# Learned estimates of DFT results for materials that may not exist

We ran ML-r2SCAN+rVV10 on the (111) surface of Y3S3Cl (Pm-3m) and found that its vacuum work function is 3.33 eV.
We ran ML-r2SCAN meta-GGA on Ba3Pt2B4 (C2) and found that its shear modulus G is 22.6 GPa.
When K4NaGaV4O14 (P-4) is calculated with ML-r2SCAN+U, the average electron effective mass is 11.7 m₀.
We ran ML-GW (G0W0@r2SCAN) on RaGa4Te2H10 (P-1) and found that its predicted electronic band gap is 4.48 eV.
We ran ML-r2SCAN meta-GGA on Nd2Ni2Bi (I41/amd) and found that its formation energy is -0.57 eV atom⁻¹.
When Ba3ClF5 (Cmmm) is calculated with ML-HSE06 hybrid DFT, the predicted electronic band gap is 7.29 eV.
When a Ti2WIn(001) slab (P4/mmm) is calculated with an ML model of the study of adsorption in HSE06+D4 (starting from r2SCAN+rVV10's structures), the ΔE_ads(CO) at the HSE06-D4 level is -3.47 eV.
We ran ML-r2SCAN meta-GGA on crystalline Ta3HfN4 on amorphous SiO2 (remark: a learned potential made the glass) and found that its ideal work of separation with unrelaxed surfaces is 0.54 J m-2.
When rhombohedral KYS2(0001) grown on CaFe2O4-type SrY2O4(100) is calculated with ML-r2SCAN+rVV10 with HSE06 band edges, the valence band offset of KYS2 with respect to SrY2O4 is 0.86 eV.
When a dilute Ti solute in Cr (Im-3m) is calculated with ML-r2SCAN meta-GGA, the heat of solution ΔH_sol from the pure element is 0.39 eV.
We ran ML-r2SCAN meta-GGA on HfZn8In2Fe5Cu30 (P4/mmm) and found that its predicted electronic band gap is 0.00 eV.
When Y3Zn3Te6Os2 (I4/mmm) is calculated with ML-r2SCAN+rVV10, the shear modulus G is 33.8 GPa.